{"compound": "Y3Ga2Ge2 (yttrium gallium germanide)", "space_group": "C2/m", "system": "(110) surface", "method": "ML-r²SCAN", "WF [eV]": 3.6}